hexagonal PaGa2 in P6/mmm, (21-31) surface by ML-r2SCAN+rVV10 => WF 4.04 eV
cubic ZrCd2 in Fd-3m, (111) surface by ML-PBEsol => WF 4.03 eV